Calculated results with some random noise added

approximate HSE06 hybrid DFT run on 4H-SiC (space group P6₃mc), Si-site As complexed with Si-site P finished: binding energy Eb ((As_Si–P_Si) (q = 0) formed from As_Si (q = +1) + P_Si (q = +1) + 2 e⁻, positive = bound) = -0.21 eV
approximate HSE06 hybrid DFT run on baddeleyite-type HfO₂, Hf-site Sr complexed with Hf-site Sr (remark: the host may rearrange around Sr_Hf–Sr_Hf(0); the host may rearrange around Sr_Hf(0)) finished: binding energy Eb ((Sr_Hf–Sr_Hf) (q = 0) formed from Sr_Hf (q = 0) + Sr_Hf (q = 0), positive = bound) = 1.27 eV
approximate HSE06 hybrid DFT run on monoclinic ZrO₂, O-site Cl complexed with O-site N finished: binding energy Eb ((Cl_O–N_O) (q = 0) formed from Cl_O (q = +1) + N_O (q = -1), positive = bound) = 0.37 eV
approximate HSE06 hybrid DFT run on ZrHfO₄ (space group Pc), O-site F complexed with Hf-site Sc, chemically ordered alloy finished: binding energy Eb ((F_O–Sc_Hf) (q = +1) formed from F_O (q = +1) + Sc_Hf (q = 0), positive = bound) = 0.4 eV